* AlGaS3 (space group Cmc21, #36), Al-site Si: ML-r2SCAN+rVV10 with HSE06 band edges (remark: further charges may be stable) trap level E_t − E_v (+1/0) 2.69 eV
* CuGa3As2Te2 (space group P-4m2, #115), Cu-site Mg: ML-r2SCAN+rVV10 with HSE06 band edges (remark: further charges may be stable) trap level E_t − E_v (+1/0) 0.94 eV
* PdS (space group P42/m, #84), H interstitial: ML-HSE06 (remark: further charges may be stable) trap level E_t − E_v (+1/0) 0.85 eV
* Rb3ScAs2 (space group Ibam, #72), As-site vacancy: ML-DD-RSH-CAM (remark: further charges may be stable) trap level E_t − E_v (+1/0) 1.67 eV
* SrAsS3 (space group P21/c, #14), S-site vacancy: ML-DD-RSH-CAM (remark: further charges may be stable) trap level E_t − E_v (+1/0) 0.88 eV
* Ga2HfTe3 (space group C2/m, #12), Ga-site Rh: ML-r2SCAN with HSE06 band edges (remark: further charges may be stable) trap level E_t − E_v (+1/0) 0.01 eV
* LiC2O2 (space group C2/m, #12), O-site Cl: ML-HSE06 (remark: further charges may be stable) trap level E_t − E_v (+1/0) 1.71 eV
* Sr3Ga2O6 (space group I4/mmm, #139), Ga-site Si: ML-HSE06 (remark: further charges may be stable) trap level E_t − E_v (+1/0) 2.84 eV
* KTcO4 (space group I41/a, #88), O-site F: ML-r2SCAN with HSE06 band edges (remark: further charges may be stable) trap level E_t − E_v (+1/0) 2.95 eV
* CdBeTe2 (space group Cc, #9), Be-site In: ML-r2SCAN+rVV10 with HSE06 band edges (remark: further charges may be stable) trap level E_t − E_v (+1/0) 1.83 eV
* Mg2HfO4 (space group Fd-3m), Hf on Mg's site: ML-r2SCAN with HSE06 band edges (remark: further charges may be stable) trap level E_t − E_v (+1/0) 5.56 eV
* NbRuSb (space group F-43m, #216), Sb-site Fe: ML-r2SCAN with HSE06 band edges (remark: further charges may be stable) trap level E_t − E_v (+1/0) 0.31 eV
* La2GaN3 (space group C2/c, #15), La-site Zr: ML-DD-RSH-CAM (remark: further charges may be stable) trap level E_t − E_v (+1/0) 2.64 eV
* Ga5P3Se3 (space group Pmm2, #25), antisite Se on the Ga sublattice: ML-DD-RSH-CAM (remark: further charges may be stable) trap level E_t − E_v (+1/0) 0.27 eV
* Nb2Ni3Se8 (space group Pbam, #55), antisite Nb on the Ni sublattice: ML-HSE06 (remark: further charges may be stable) trap level E_t − E_v (+1/0) 0.74 eV
* SrAs (space group P-62m, #189), As-site N: ML-HSE06 (remark: further charges may be stable) trap level E_t − E_v (+1/0) 0.29 eV
* Cd5OS4 (space group I-4m2), S on O's site: ML-DD-RSH-CAM (remark: further charges may be stable) trap level E_t − E_v (+1/0) 0.33 eV
* BeCN2 (space group I-42d), N on Be's site: ML-DD-RSH-CAM (remark: further charges may be stable) trap level E_t − E_v (+1/0) 2.55 eV
* Cs2UO2(P2O7) (space group Pmmn), interstitial H: ML-DD-RSH-CAM (remark: further charges may be stable) trap level E_t − E_v (+1/0) 4.47 eV
* GdBiO2Br2 (space group P4mm), Te on Bi's site: ML-r2SCAN with HSE06 band edges (remark: further charges may be stable) trap level E_t − E_v (+1/0) 2.49 eV
* Sb2O5 (space group C2/m), interstitial H: ML-HSE06 (remark: further charges may be stable) trap level E_t − E_v (+1/0) 2.67 eV
* CdSnP2 (space group I-42d, #122), Cd-site Nd: ML-HSE06 (remark: further charges may be stable; 4f levels left out) trap level E_t − E_v (+1/0) 1.21 eV
* LiPaO3 (space group R-3c, #167), O-site vacancy: ML-DD-RSH-CAM (remark: further charges may be stable) trap level E_t − E_v (+1/0) 5.10 eV
* BeS (space group P63mc, #186), H interstitial: ML-r2SCAN+rVV10 with HSE06 band edges (remark: further charges may be stable) trap level E_t − E_v (+1/0) 2.25 eV